Estimated by a model fitted to DFT

An extra Na atom between lattice sites next to a single Ag atom replacing Al in alpha-Al2O3 (R-3c) was studied in ML-estimated HSE06, where its complex binding energy for total charge 0 equals 0.88 eV. Within ML-HSE06, a complex of the S_O substitutional defect and Ba occupying one Si site at nearest-neighbour separation in quartz (SiO2) (P3221) is found to have an association energy for Ba_Si(+1) + S_O(+1) → Ba_Si–S_O(+2) of 5.02 eV. Within surrogate HSE06, the 1NN complex of a single Sn atom replacing Si with a single Ga atom replacing Si in SiGe, ordered as zinc blende (the real alloy is random) is found to have a E_B (neutral) of -0.02 eV. Diffusing In interstitials with charge +3 in HfO2 (polar orthorhombic) was studied in estimated HSE06, where its migration barrier equals 2.23 eV. Within ML-r2SCAN, migration of interstitial iron in SnO2 (P42/mnm) (rutile, charge +3) is found to have a hopping barrier for long-range diffusion of 0.64 eV. Within ML-predicted r2SCAN, P interstitial in the +1 charge state in GeO2 (rutile) is found to have a hopping barrier for long-range diffusion of 1.04 eV. Within estimated HSE06, the O_Si-Sn_Si pair in HfSiO4 (I41/amd) (remark: shallow levels aren't counted) is found to have a (-1/-2) level measured from the valence band maximum of 4.38 eV. Vanadium migration by the interstitial mechanism in ZrO2 (P42/nmc) (tetragonal, charge +2) was studied in ML-DFT (r2SCAN), where its migration barrier equals 2.62 eV.